Estimates, from a fitted model

# ML-estimated characteristic Debye temperature [K]; ML-estimated volume modulus [GPa]
SrTl2GeSe4: 154, 27
YOs4Sb12 (yttrium osmium antimonide): 273, 110
Y-Mg-Cd compound YMg4Cd: 307, 47
GeBr: 148, 14
V0.04Nb0.96: 270, 170
Ti-Fe compound Ti5Fe8: 465, 180
Mg-Y compound Mg3Y: 363, 44
TiPd2In: 238, 140
LaCo4Ga12: 367, 110
NdCo4BC2: 468, 200
chalcopyrite MgGeAs2: 296, 63
LaPtAl4Si2 (lanthanum platinum aluminum silicide): 400, 110
ZrGeRh: 360, 170
GdNi2B2O: 448, 180
Ni0.485Co0.485S2 (nickel cobalt sulfide): 438, 90
GdOsAl4Si2 (gadolinium osmium aluminum silicide): 405, 110
MgPtGe (magnesium platinum germanide) (Pnma, No. 62): 252, 120
EuN6O10: 239, 21
Cd-Lu-Ni compound CdLuNi4: 314, 150
CsW6N6 (cesium tungsten nitride): 352, 190
CuPbPO4: 281, 48
MgCu2Sb0.35As1.65: 249, 75
RbS2 (rubidium sulfide): 168, 14
KLaW1.4Te0.6O8: 311, 80
Nb2SnN (niobium tin nitride) (P6_3/mmc, No. 194): 341, 190
ZrCdSi: 402, 110
BaFe2Se2: 241, 51
Pb0.59Bi0.41 (P63/mmc): 103, 40
Cr1.8Fe0.2GeC: 507, 180
Ca3P3O10F: 523, 80
La2TiFe4As2O6: 352, 100
EuMn0.6Zn0.4Ge (europium manganese zinc germanide): 245, 53